README: all listed values are machine-learned estimates of what the stated method would give and should not be cited as calculations or measurements. Some random noise has been added.

With the ML-predicted r2SCAN functional, the segregation energy per dopant atom for the Au interstitial at the interface between NiGa and Ge(001) (remark: an idealized interface) works out to about -2.1 eV.
Checked the ML-predicted r2SCAN segregation energy for an interface between Gd5Si3 (relaxed from COD 1533596) and Si(111) containing B substituting for Si (remark: an idealized interface) and got -0.4 eV.
Going by ML-predicted r2SCAN, the interface segregation energy (referenced to the dopant inside the semiconductor, negative if the best interface site attracts it) for the C_Si substitutional defect at the WB2 (relaxed from COD 1510852)/Si(111) interface (remark: an idealized interface) should be -0.8 eV.
At the ML-predicted r2SCAN level, the segregation energy (dopant energy at the best interface site minus that inside the semiconductor) for an interstitial C atom at the boundary between Ge(110) and a film of Ti (hcp) (remark: an idealized interface) is about -4.9 eV.
